Machine-learning estimates, not calculations

According to estimated r2SCAN+rVV10, a film of tetragonal CdZnTe$_2$(112) [zincblende (110)] on tetragonal Nd$_2$O$_2$Te(103) has a work of separation per unit area of 0.56 J/m^2.

According to estimated r2SCAN+rVV10, a film of face-centered cubic Pb(111) on hexagonal Re(10$\bar{1}$0) has a work of separation per unit area of 2.53 J/m^2.

At the estimated r2SCAN+rVV10 level, a film of tetragonal V$_3$B$_2$(100) on CrB-type TaB(001) shows a work of separation per unit area of 5.22 J/m^2.

At the estimated r2SCAN+rVV10 level, a film of cubic Laves phase PrMg$_2$(100) on cubic TbNiSb(100) (remark: this method failed a lab check: work of separation) shows a work of separation per unit area of 2.36 J/m^2.

At the estimated r2SCAN+rVV10 level, a film of rhombohedral Ba$_3$Nb$_2$O$_8$(01$\bar{1}$2) on orthorhombic LaLuO$_3$(001) shows a work of separation per unit area of 1.4 J/m^2.

According to estimated r2SCAN+rVV10, a film of body-centered cubic Na(110) on cubic PbF$_2$(110) (remark: this method failed a lab check: work of separation) has a work of separation per unit area of 0.61 J/m^2.

According to estimated r2SCAN+rVV10, a film of hexagonal Tm(10$\bar{1}$1) on cubic Laves phase PrMg$_2$(111) has a work of separation per unit area of 2.02 J/m^2.

According to estimated r2SCAN+rVV10, a film of α-W(110) on GaSe(0001) [P6$_3$/mmc] (remark: this method failed a lab check: work of separation) has a work of separation per unit area of 0.95 J/m^2.

At the estimated r2SCAN+rVV10 level, a film of cubic SrS(100) on sodalite-type Ca$_4$Al$_6$O$_{13}$(100) shows a work of separation per unit area of 1.01 J/m^2.

According to estimated r2SCAN+rVV10, a film of B1 KI(100) on orthorhombic RuP$_2$(010) has a work of separation per unit area of 0.41 J/m^2.

According to estimated r2SCAN+rVV10, a film of face-centered cubic Pt(111) on tetragonal InGaP$_2$(112) [zincblende (110)] (remark: this method failed a lab check: work of separation) has a work of separation per unit area of 2.86 J/m^2.

According to estimated r2SCAN+rVV10, a film of trigonal Ge$_2$Sb$_2$Te$_5$(0001) on orthorhombic MgB$_4$(100) has a work of separation per unit area of 0.52 J/m^2.

At the estimated r2SCAN+rVV10 level, P21/c LaTaO4(001) on Pnnm FeAs2(010) shows a work of separation per unit area of 0.49 J/m^2.

According to estimated r2SCAN+rVV10, a film of orthorhombic HfTe$_5$(021) on AlB2-type ThNi$_2$(10$\bar{1}$1) has a work of separation per unit area of 2.14 J/m^2.

At the estimated r2SCAN+rVV10 level, a film of hexagonal Sr(0001) on L12 Ni$_3$Si(111) shows a work of separation per unit area of 2.33 J/m^2.

According to estimated r2SCAN+rVV10, Ba(110) on LaPO4(010) (monazite structure) (remark: this method failed a lab check: a work of adhesion's change between two substrates) has an interface separation energy of 0.65 J/m^2.

At the estimated r2SCAN+rVV10 level, a film of monoclinic CoGe(001) on tetragonal Cu$_2$WS$_4$(001) (remark: this method failed a lab check: work of separation) shows a work of separation per unit area of 1.41 J/m^2.

According to estimated r2SCAN+rVV10, a film of orthorhombic Zr$_2$Se(010) on orthorhombic YSi(001) has a work of separation per unit area of 1.99 J/m^2.

According to estimated r2SCAN+rVV10, a film of hexagonal Tc(0001) on β-Li$_3$Sb(100) (remark: this method failed a lab check: work of separation) has a work of separation per unit area of 1.9 J/m^2.

According to estimated r2SCAN+rVV10, a film of cubic SrMg(111) on trigonal Tm$_2$O$_2$S(0001) (remark: this method failed a lab check: work of separation) has a work of separation per unit area of 1.55 J/m^2.

At the estimated r2SCAN+rVV10 level, CuZn(110) on MgF$_2$(101) (remark: this method failed a lab check: a work of adhesion's change between two substrates) shows an interface separation energy of 0.41 J/m^2.

At the estimated r2SCAN+rVV10 level, a film of hexagonal SrPd$_5$(0001) on body-centered cubic Na(110) shows a work of separation per unit area of 2 J/m^2.

According to estimated r2SCAN+rVV10, a film of rhombohedral Ni$_3$C(10$\bar{1}$4) on orthorhombic InOF(011) (remark: this method failed a lab check: work of separation) has a work of separation per unit area of 1.75 J/m^2.

At the estimated r2SCAN+rVV10 level, a film of cubic CoSi$_2$(110) on monoclinic BiO$_2$(100) (remark: this method failed a lab check: work of separation) shows a work of separation per unit area of 1.25 J/m^2.